These calculated values have been blurred a little, so none is exact

Crystal	Symmetry	Case	Theory	E_mig along [0 0 1] [eV]
HfO₂	#29	vacancy-assisted diffusion of substitutional C on O sites, polar orthorhombic, q=-2	approximate HSE06	2.76